These calculated values have been blurred a little, so none is exact

| Formula | Space group | Case | Method | Remark | Result |
|---|---|---|---|---|---|
| monoclinic hafnia | - | W_Hf-La_Hf | approximate HSE06 | some electrons of La_Hf–W_Hf(-4) may be the host's own | (2-/4-) thermodynamic transition level below the conduction band edge -0.02 eV |
| monoclinic HZO | Pc | V_Zr-Si_Hf, ordered alloy structure | approximate HSE06 | the host may rearrange around Si_Hf–v_Zr(-1); Si_Hf–v_Zr(-4) may not be converged; Si_Hf–v_Zr can rearrange into a lower defect | (1-/4-) thermodynamic transition level below the conduction band edge 4.51 eV |
| 2H-tungsten diselenide | P63/mmc | V_W-Re_W | approximate HSE06 | - | (0/1-) thermodynamic transition level below the conduction band edge 1.33 eV |
| bixbyite indium(III) oxide | - | N_O-Ga_In | approximate HSE06 | - | (3+/2+) thermodynamic transition level below the conduction band edge 1.53 eV |
| monoclinic zirconium dioxide | - | Ca_Zr-C_O | approximate HSE06 | the host may rearrange around C_O–Ca_Zr(+2) | (4+/2+) thermodynamic transition level below the conduction band edge 2.64 eV |
| alpha-quartz SiO2 | P3221 | C on O's site next to Sn on Si's site | approximate HSE06 | - | (0/1-) thermodynamic transition level below the conduction band edge 3.3 eV |
| β-Ga2O3 | C2/m | Hf on Ga's site next to N on O's site | approximate HSE06 | - | (3+/2+) thermodynamic transition level below the conduction band edge 3.64 eV |
| wurtzite gallium(III) nitride | P63mc | V_Ga-F_N | approximate HSE06 | - | (0/1-) thermodynamic transition level below the conduction band edge 0.89 eV |
| 4H-silicon carbide | - | N_C-Cl_C | approximate HSE06 | - | (1+/0) thermodynamic transition level below the conduction band edge 0.82 eV |